Surrogate-model predictions

CaF2 (space group Fm-3m), Cu atom occupying a Ca site next to an O atom at an interstitial site by ML-predicted HSE06 (remark: shallow levels aren't counted) → transition level above valence band (0/-1) 3.58 eV
c-Si, C_Si-Mn_i complex by ML-estimated HSE06 (remark: shallow levels aren't counted) → transition level above valence band (+1/0) 0.84 eV
cubic BN, F_N-Mn_B complex by ML-estimated HSE06 (remark: shallow levels aren't counted) → 0/-1 ionization level above the VBM 4.59 eV
ZrSiO4 (space group I41/amd), complex of a Re atom occupying a Zr site and substitutional Ta on the Zr sublattice by ML-HSE06 (remark: shallow levels aren't counted) → transition level above valence band (+4/+3) 1.71 eV